Estimates, from a fitted model

ML-estimated bulk modulus [GPa]
PbBiO₂Br₀.₈S₀.₂, 45
Tl₁.₉₂Cd₀.₀₈Mn₂O₇, 210
Ba2CeCu3O7, 110
Hf0.4Ni0.6, 160
Lu₁.₈Eu₀.₂Ir₂O₇, 210
TiNbGaN, 200
Sn0.8Mn0.2O2, 210
Au₆Se, 110
HoIrO8Sm3, 160
FeSeO, 110
CeP₂C₂, 61
LuGaCu, 100
SrYbHf₄N₇ [P6₃mc, hexagonal], 180
Si₆SnS₈ [R-3, rhombohedral], 24
LiMo3, 180
Pb₀.₁₁Sn₀.₈₉S₀.₈₁, 35